compound & space group & system & functional & remark & result \\
\hline
In/Si0.6875Ge0.1875Sn0.125, pseudomorphic on Ge(110) & - & - & ML-HSE06 + spin-orbit coupling & this method failed a lab check & electron barrier from the first layer into the second 0.0 eV \\
Bi2CaS4 & P1 & - & ML-r2SCAN+rVV10 & - & hole mass 1.1 m_e \\
YBe2CuNi2P4 & P-3 & - & ML-r2SCAN meta-GGA & - & mean linear thermal expansion at 300 K 12 ppm/K \\
interface between Ni5Ga3 and ZnSe(110) & - & - & ML-r2SCAN meta-GGA & - & interface energy 1.3 J/m² \\
RbDyS2 & R-3m & Zr on Dy's site & ML-DD-RSH-CAM & further charges may be stable; 4f levels left out & transition level above valence band (+1/0) 3.1 eV \\
monolayer MoSi2N4 on ZrN(100) & - & - & ML-r2SCAN+rVV10 with HSE06 band edges & this method failed a lab check & electron barrier -0.1 eV \\
CuScSe2 & C2/m & at T = 300 K & ML-r2SCAN meta-GGA & - & isotopically pure lattice thermal conductivity 2.8 W/(m K) \\
Fe6Si5 & P4_2/nmc & - & ML-r2SCAN meta-GGA & without LO-TO splitting & top optical phonon 476 cm⁻¹ \\
bilayer ZrTiSe4 & - & - & ML-r2SCAN+rVV10 & this method failed a lab check & work of separation 0.31 J/m² \\
Cs8H3Br4Cl & R-3m & (0001) face & ML-r2SCAN+rVV10 & - & surface energy 0.2 J/m² \\
Ca3Hf2ZrN6 & C2/m & (11-2) face, from the bulk band edges & ML-r2SCAN+rVV10 & - & ionization potential 3.5 eV \\
F-43m GaAs(110) on P63/mmc MoTe2(0001) & - & - & ML-r2SCAN+rVV10 & this method failed a lab check & work of separation 0.3 J/m² \\
Zn(0001)/InVO4(011) contact & - & - & ML-r2SCAN+rVV10 with HSE06 band edges & this method failed a lab check & electron barrier 1.0 eV \\
ScPS4 & P3m1 & - & ML-r2SCAN+rVV10 & - & shear modulus 14 GPa \\
amorphous Co63B24Ga8C5 & - & - & ML-r2SCAN meta-GGA & a learned potential made the glass & formation energy 0.0 eV/atom \\
TaB2(10-12)/Rb2TeCl6(111) interface & - & - & ML-r2SCAN+rVV10 & this method failed a lab check & work of separation 1.3 J/m² \\
NaMn3O6 & Cm & neutral O monovacancy, oxygen chemical potential at its upper limit & ML-r2SCAN meta-GGA & - & defect formation energy 2.4 eV \\
Na2Hf5Ti15Ge6Bi4 & Cm & - & ML-r2SCAN meta-GGA & - & bulk modulus 80 GPa \\
tetragonal PbTiO3(100)/FeSe2(010) junction & - & - & ML-r2SCAN+rVV10 with HSE06 band edges & - & valence offset (film less substrate) -0.4 eV \\
In2GaN3 & Pnnm & - & ML-r2SCAN meta-GGA & without LO-TO splitting & top optical phonon 677 cm⁻¹ \\
a-Mg0.51Al0.39Si0.1O1.295 & - & - & ML-r2SCAN meta-GGA & a learned potential made the glass & formation energy -3.0 eV/atom \\
CaF2(111)/Cs2ZrCl6(110) junction & - & - & ML-r2SCAN+rVV10 with HSE06 band edges & - & valence offset (film less substrate) -1.6 eV \\
ThH2-structured Pt2Si(101) with a Ni(111) overlayer & - & - & ML-r2SCAN+rVV10 & this method failed a lab check & work of separation 3.2 J/m² \\
RbOCN & Ima2 & - & ML-r2SCAN meta-GGA & - & shear modulus 8 GPa \\
Nb8C & P21/m & (011) surface & ML-r2SCAN meta-GGA & - & surface energy 2.5 J/m² \\
Be5Sn10Se8S4O3 & Pnma & - & ML-r2SCAN meta-GGA & - & mean lattice thermal conductivity with one isotope of each element at 300 K by the Boltzmann equation in r2SCAN 1.2 W/(m K) \\
Ga2SbP & P-4m2 & (110) surface, from the bulk band edges & ML-r2SCAN+rVV10 & - & ionization potential 4.8 eV \\
Cs2S2O7 & C2/c & - & ML-r2SCAN meta-GGA & - & electronic permittivity by r2SCAN 2.3 \\
interface between FeGe and GaP(110) & - & - & ML-r2SCAN meta-GGA & - & interface energy 1.5 J/m² \\
TiTc(110)/SrHg(110) interface & - & - & ML-r2SCAN+rVV10 & this method failed a lab check & work of separation 2.3 J/m² \\
Mg2Ge & Fm-3m & (111) face, from the bulk band edges & ML-r2SCAN meta-GGA & - & ionization potential 3.2 eV \\
P3Se4 & P-31m & - & ML-r2SCAN+rVV10 & - & mean linear thermal expansion at 300 K 20 ppm/K \\